At the ML-r²SCAN+rVV10 level, the orthorhombic Cs<sub>2</sub>Se<sub>3</sub>(110)/β-SiB<sub>3</sub>(110) interface, lattice match 2 shows an interfacial dipole shift of -0.9 eV.
According to ML-r²SCAN+rVV10 and r²SCAN, As<sub>3</sub>Mg<sub>6</sub>Sb (Ia-3) has a stabilisation energy of the hole polaron of 31 meV.
At the ML-r²SCAN+U level, Ac<sub>5</sub>O<sub>16</sub>Te<sub>4</sub> (Pmc2<sub>1</sub>) shows a mean sound speed of 2.5 km/s.
At the ML-r²SCAN level, La2Au4ZnSi3 (Pn-3) shows a mean sound speed of 2.4 km/s.
According to ML-r²SCAN, MgCu3Zn2 (P4/mmm) has an ε<sub>2</sub> at 0.5 eV excluding the intraband (Drude) term of 53.
According to ML-r²SCAN, Fe<sub>2</sub>NiPt<sub>2</sub>Ti<sub>4</sub> (R3) has an elastic constant C<sub>11</sub> of 249 GPa.
According to ML-r²SCAN, AlLaSi (Cmcm) has a N(E<sub>F</sub>) of 0.25 per eV per atom.
At the ML-r²SCAN level, Ba<sub>7</sub>BeSe<sub>8</sub> (F-43m) shows a highest electromechanical coupling k² in the thickness-shear mode of 1 %.
At the ML-HSE06 level, a Br dopant on a Te site (Br<sub>Te</sub>) in Sc<sub>2</sub>SrTe<sub>4</sub> (Pnma) (remark: further charges may be stable) shows a donor ionization energy (+/0) of 0.0 eV.
At the ML-r²SCAN+rVV10 level, C<sub>8</sub>H<sub>11</sub>Br<sub>3</sub>Pa (P-1) shows a density of states effective mass for electrons of 20 m_e.
At the ML-r²SCAN+rVV10 level, At<sub>3</sub>Co<sub>2</sub>Se<sub>12</sub>V (R3m) shows a magnetic moment of 0.00 μB per atom.
At the ML-r²SCAN level, CaZnF4 (P41212) shows a maximum polar-mode LO frequency ω<sub>LO</sub> of 534 1/cm.
According to ML-r²SCAN, Ba3Sc2Ir12Se6 (P-42m) has a θ<sub>D</sub> of 247 K.
At the ML-r²SCAN+rVV10 level, Y8AsPd3Te3 (R-3m) shows a lowest plasmon energy of 14 eV.
At the ML-r²SCAN shifted to the HSE06 gap level, RbTiClO6 (P312) shows an optical birefringence at 589 nm of 0.15.
According to ML-r²SCAN+rVV10 shifted to the HSE06 gap, CrCsTe<sub>3</sub>Zn (Cmcm) has a n(589 nm) of 3.0.